Output of a DFT surrogate for real and hypothetical materials.

Calculations on Na2TiVO4 (space group P2/m) with ML-r2SCAN+U yield a hole mass of 3.8 m_e.
Calculations on MnTe (space group Fm-3m) (at 300 K) with ML-r2SCAN+rVV10 yield an isotopically pure lattice thermal conductivity of 3.21 W/(m K).
With ML-r2SCAN, we obtain for La3RuSc2 (space group Pnma) a plasma frequency of 1.68 eV.
With ML-r2SCAN on a learned potential's paths, we obtain for Ru migration by the vacancy mechanism in LaRuIr2Ga4 (space group R-3m) (path: the easiest) a migration barrier of 2.65 eV.
Calculations on Nb and Pt on each other's sites in NbPtAl (space group Pnma) (charge: 0) with ML-r2SCAN yield an energy to exchange two nearby atoms of 2.09 eV.
Calculations on In on F-terminated diamond(111) with ML-r2SCAN yield an interface energy of -5.25 J/m².
Calculations on CuAu(101) in contact with YVO4(100) (zircon structure) with ML-r2SCAN+rVV10 with HSE06 band edges yield an electron barrier of 0.49 eV.
With ML-r2SCAN+rVV10, we obtain for FeSe2(001) [Pnnm] covered by MgTe(10-10) [P63mc] (remark: this method failed a lab check) a work of separation of 0.68 J/m².